{"formula": "Mn7Sn4Ir22", "sg": "P-6m2", "xc": "ML-r2SCAN", "estimated band gap [eV]": 0.00}
{"formula": "amorphous Al0.62La0.23Sc0.09Si0.06Ox", "xc": "ML-r2SCAN", "remark": "a learned potential made the glass", "estimated gap with tail states [eV]": 4.21}